Q: What does ML-r2SCAN+U give for MnRhAsO6 (space group Cmcm)?
A: The log moment slope with log volume is 0.60.